{"compound": "Pb₂(SO₄)F₂ (lead fluoride sulfate)", "space_group": "C2/c", "system": "P interstitial (Pᵢ), in the growth limit that most favours this defect", "method": "ML-r2SCAN with HSE06 band edges", "remark": "further charges may be stable", "defect formation energy E^f for a mid-gap Fermi level [eV]": 4.8}
{"compound": "YbCe₃GeBi₃O₁₄", "space_group": "Fd3̄m", "system": "Yb interstitial (Ybᵢ), in the growth limit that most favours this defect", "method": "ML-r2SCAN with HSE06 band edges", "remark": "further charges may be stable", "defect formation energy E^f for a mid-gap Fermi level [eV]": 2.7}
{"compound": "CdBeS₂ (cadmium beryllium sulfide)", "space_group": "Pna2₁", "system": "Be-site Al (Al_Be), in the growth limit that most favours this defect", "method": "ML-r2SCAN with HSE06 band edges", "remark": "further charges may be stable", "defect formation energy E^f for a mid-gap Fermi level [eV]": -0.3}
{"compound": "CuGaOS", "space_group": "I2₁2₁2₁", "system": "O antisite on the S site (O_S), in the growth limit that most favours this defect", "method": "ML-r2SCAN with HSE06 band edges", "remark": "further charges may be stable", "defect formation energy E^f for a mid-gap Fermi level [eV]": 0.4}
{"compound": "ordered Hg₀.₅Cd₀.₅S", "space_group": "Pna2₁", "system": "Cl interstitial (Clᵢ), in the growth limit that most favours this defect", "method": "ML-r2SCAN+rVV10 with HSE06 band edges", "remark": "further charges may be stable", "defect formation energy E^f for a mid-gap Fermi level [eV]": 1.5}
{"compound": "CdS₂ (cadmium sulfide)", "space_group": "P4₃2₁2", "system": "H interstitial (Hᵢ)", "method": "an ML model of the study of a defect (r2SCAN, against HSE06's band edges)", "remark": "further charges may be stable", "energy of formation of the defect with the Fermi energy at the gap centre, in the growth limit that favours it [eV]": 1.5}
{"compound": "Cd₄BeS₅ (cadmium beryllium sulfide)", "space_group": "I4̄", "system": "S-site Br (Br_S), in the growth limit that most favours this defect", "method": "ML-r2SCAN with HSE06 band edges", "remark": "further charges may be stable", "defect formation energy E^f for a mid-gap Fermi level [eV]": -0.2}
{"compound": "Sr2SnO4", "space_group": "P42/ncm", "system": "interstitial H", "method": "an ML model of the study of a defect (r2SCAN, against HSE06's band edges)", "remark": "further charges may be stable", "energy of formation of the defect with the Fermi energy at the gap centre, in the growth limit that favours it [eV]": 0.4}